crystal	symmetry	theory	electrical resistivity times electron mean free path (ρ·λ) for transport along the best axis [×10⁻¹⁶ Ω m²]
Ba3Er6In2Pt4	I4/mmm	ML-r²SCAN	23.3
Co2Bi3	R-3c	ML-r²SCAN	20.5
WIn₃TiHf₃La₁₂	C2/m, #12	ML-r²SCAN	25.2
Rh₃CaTi₄	P4/mmm, #123	ML-r²SCAN	12.6